Machine-learning estimates, not calculations

Crystal & Theory & Remark & Result \\
\hline
fcc Co(111) on a C40 TaGe$_{2}$(0001) substrate & ML-r²SCAN+rVV10 & - & work of separation per unit area 3.78 J m-2 \\
hexagonal TaB$_{2}$(10-11) on a γ-AgI(110) substrate & ML-r²SCAN+rVV10 & this method failed a lab check: work of separation & work of separation per unit area 0.76 J m-2 \\
Co(0001) on top of HfN(001) & ML-r²SCAN+rVV10 & this method has passed no lab check, and failed one on pairs that react & interface separation energy 3.33 J m-2 \\
fcc Rh(100) on a tetragonal Si$_{3}$Ge(110) [diamond structure (100)] substrate & ML-r²SCAN+rVV10 & this method failed a lab check: work of separation & work of separation per unit area 5.04 J m-2 \\